Surrogate-model predictions

Formula & Symmetry & System & Method & Remark & (−/0) level relative to the valence band maximum [eV] \\
\hline
3C-SiC & F-43m & B on C's site next to Be on Si's site & estimated HSE & shallow levels aren't counted & 0.56 \\